{"compound": "Sr2Co3AgAs4", "space_group": "Cmme", "method": "ML-r2SCAN", "plasma frequency ωp [eV]": 2.63}